Neural-network predictions for real and hypothetical materials (not calculations)

Formula	Space group	Functional	Phonon-limited resistivity at 300 K [μΩ cm]
Ca2NiSn3	No. 69	ML-PBEsol	39.8
Ca2Cu9Y	No. 187	ML-r2SCAN	13.6
Sc5Au4	No. 64	ML-r2SCAN	80
Li3Hg	No. 225	ML-r2SCAN	20.5